These calculated values have been blurred a little, so none is exact.

The value we adopt for the approximate r²SCAN metastable transition level above valence band (+1/0) of Ge on Y's site next to Hf on Y's site in cubic Y2O3 (Ia-3) is 2.1 eV.
When the carbon-vacancy pair (C(Si)–v(Si)) in β-Si3N4 (remark: some electrons of C_Si–v_Si(-6) may be the host's own; C_Si–v_Si(-6) may not be converged; C_Si–v_Si can rearrange into a lower defect) is treated with approximate HSE, the metastable transition level above valence band (-5/-6) is about 4.78 eV.
Within the approximate r²SCAN approximation, the metastable transition level above valence band (0/-1) for the silicon-strontium pair (Si(Hf)–Sr(Hf)) in monoclinic HfO2 (P2_1/c) (remark: the host may rearrange around Si_Hf–Sr_Hf(0)) takes the value about 0.98 eV.
What does approximate HSE give for the metastable transition level above valence band (0/-1) of the barium-zirconium pair (Ba(Hf)–Zr(Hf)) in monoclinic HfO2 (P2_1/c) (remark: the host may rearrange around Ba_Hf–Zr_Hf(0))? 1.14 eV.
Approximate r²SCAN predicts the metastable transition level above valence band (+3/+2) for the germanium-vacancy pair (Ge(Ga)–v(O)) in β-Ga2O3 (remark: Ge_Ga–v_O(+3) has rearranged away from the named sites) to be 2.0 eV.
With the approximate PBE0 functional, the metastable transition level above valence band (+1/0) for silicon at the lanthanum position (Si(La)) in hexagonal La2O3 (P-3m1) works out to about 5.0 eV.
The approximate PBE0 functional places the metastable transition level above valence band (+1/0) for nitrogen at the oxygen position (N(O)) in bixbyite In2O3 at about 2.05 eV.
Approximate HSE metastable transition level above valence band (0/-1) for Be on In's site next to Cd on In's site in zinc-blende InP (F-43m) (remark: the host may rearrange around Be_In–Cd_In(0)): about 0.09 eV.
The entry for the vacancy-hydrogen pair (v(O)–H(i)) in θ-Al2O3 (remark: the atom fills the vacancy) records the approximate HSE metastable transition level above valence band (+1/0) as about 6.0 eV.
For a system consisting of Mg on Al's site next to interstitial H in rhombohedral LaAlO3 (R-3c), the approximate r²SCAN metastable transition level above valence band (-1/-2) is 2.90 eV.
Entry for In on Ga's site next to interstitial H in zinc-blende GaAs (F-43m): approximate HSE metastable transition level above valence band (0/-1) = about 0.2 eV.
In the case of Ba on Hf's site next to Sn on Hf's site in monoclinic HfO2 (P21/c) (remark: some electrons of Ba_Hf–Sn_Hf(-4) may be the host's own; the host may rearrange around Ba_Hf–Sn_Hf(-4)), the metastable transition level above valence band (-3/-4) from approximate r²SCAN is 4.2 eV.
In the case of the beryllium-phosphorus pair (Be(Ga)–P(N)) in GaN (remark: Be_Ga–P_N(+5) can rearrange into a lower defect; Be_Ga–P_N(+5) has rearranged away from the named sites; Be_Ga–P_N(+5) may not be converged; Be_Ga–P_N can rearrange into a lower defect), the metastable transition level above valence band (+5/+4) from approximate HSE is about 1.44 eV.
Checked the approximate r²SCAN metastable transition level above valence band (-2/-3) for a zinc divacancy (v(Zn)–v(Zn)) in InGaZnO4 (P2/m, ordered mixed crystal) (remark: v_Zn–v_Zn can rearrange into a lower defect) and got about 0.7 eV.
